ML estimates for real and hypothetical materials (not first-principles results)

Compound & Method & Remark & Mean bond length [Å] \\
\hline
amorphous B45Sn33Zn15P7 oxide & ML-r2SCAN+rVV10 & a learned potential made the glass & 1.807 \\
Co-Y glass (29 at.% Y, balance Co) & ML-r²SCAN & a learned potential made the glass & 2.821 \\
hafnium zirconium magnesium oxide glass (Hf$_{0.59}$Zr$_{0.22}$Mg$_{0.19}$O$_{1.81}$) & ML-r2SCAN+rVV10 & a learned potential made the glass & 2.098 \\
amorphous Mg63H37 at 2.170 g/cm³ & ML-r2SCAN+rVV10 & a learned potential made the glass & 2.428 \\
aluminum calcium phosphorus oxide glass (Al$_{0.59}$Ca$_{0.22}$P$_{0.19}$O$_{1.58}$) & ML-r2SCAN+rVV10 & a learned potential made the glass & 1.931 \\
amorphous In71La29 oxide & ML-r2SCAN+rVV10 & a learned potential made the glass & 2.254 \\
Ti-Te-O glass (cation ratio Ti:Te = 66:34) & ML-r2SCAN+rVV10 & a learned potential made the glass & 1.934 \\
Mo$_{9}$Co glass & ML-r²SCAN & a learned potential made the glass & 2.853 \\
Zr-Hf-Ti-O glass (cation ratio Zr:Hf:Ti = 43:32:25) & ML-r2SCAN+rVV10 & a learned potential made the glass & 2.083 \\
amorphous Si80Mo20 oxynitride with 45% N & ML-r2SCAN+rVV10 & a learned potential made the glass & 1.801 \\
amorphous Zr62Si23Y15 oxide & ML-r2SCAN+rVV10 & a learned potential made the glass & 2.086 \\
amorphous Sb7Si4Te73S16 & ML-r2SCAN+rVV10 & a learned potential made the glass & 2.707 \\
hafnium lanthanum zirconium titanium oxide glass (Hf$_{0.46}$La$_{0.25}$Zr$_{0.2}$Ti$_{0.09}$O$_{1.875}$) & ML-r2SCAN+rVV10 & a learned potential made the glass & 2.211 \\
amorphous Mn oxynitride with 35% N & ML-r2SCAN+rVV10 & a learned potential made the glass & 1.987 \\
amorphous Si68P22Ba10 oxide & ML-r2SCAN+rVV10 & a learned potential made the glass & 1.798 \\
amorphous Bi54Te32Ta14 oxide & ML-r2SCAN+rVV10 & a learned potential made the glass & 2.179 \\
SiTaON glass (26.4 at.% Si, 13.6 at.% Ta, 6.6 at.% O and 53.4 at.% N) & ML-r2SCAN+rVV10 & a learned potential made the glass & 1.889 \\
Co-Mg-La glass (14 at.% Mg and 6 at.% La, balance Co) & ML-r²SCAN & a learned potential made the glass & 2.665 \\
amorphous Sb22P10Se68 & ML-r2SCAN+rVV10 & a learned potential made the glass & 2.515 \\
amorphous P74Sn26 oxide & ML-r2SCAN+rVV10 & a learned potential made the glass & 1.746 \\
Fe-W-Si glass (11 at.% W and 8 at.% Si, balance Fe) & ML-r²SCAN & a learned potential made the glass & 2.614 \\
Fe-Co-C glass (14 at.% Co and 3 at.% C, balance Fe) & ML-r²SCAN & a learned potential made the glass & 2.564 \\
amorphous B73Hf18Nb9 oxide & ML-r2SCAN+rVV10 & a learned potential made the glass & 1.662 \\
amorphous Hf76Al14Si5Zr5 oxynitride with 34% N & ML-r2SCAN+rVV10 & a learned potential made the glass & 2.083 \\
B-Fe-Co glass (38 at.% Fe and 17 at.% Co, balance B) & ML-r²SCAN & a learned potential made the glass & 2.294 \\
germanium tellurium bismuth oxide glass (Ge$_{0.68}$Te$_{0.2}$Bi$_{0.12}$O$_{1.94}$) & ML-r2SCAN+rVV10 & a learned potential made the glass & 1.877 \\
amorphous Ga20Sb7S58Te15 & ML-r2SCAN+rVV10 & a learned potential made the glass & 2.378 \\
Te-Hf-Se glass (29 at.% Hf and 14 at.% Se, balance Te) & ML-r2SCAN+rVV10 & a learned potential made the glass & 2.696 \\
amorphous S21Ti5Se74 & ML-r2SCAN+rVV10 & a learned potential made the glass & 2.318 \\
amorphous Si77C15N8 at 3.534 g/cm³ & ML-r2SCAN+rVV10 & a learned potential made the glass & 2.073 \\
amorphous Zr28B33Ti39 at 2.550 g/cm³ & ML-r2SCAN+rVV10 & a learned potential made the glass & 2.427 \\
amorphous Co59Ti36Ge3C2 & ML-r²SCAN & a learned potential made the glass & 2.627 \\